Estimated by a model fitted to DFT

Q: What does ML-predicted HSE06 hybrid DFT give for F in an interstitial position neighboring a Cd substitutional on Hf (F_i–Cd_Hf) in baddeleyite-type hafnium(IV) oxide (remark: shallow levels aren't counted)?
A: The transition level above valence band (-1/-3) is 1.92 eV.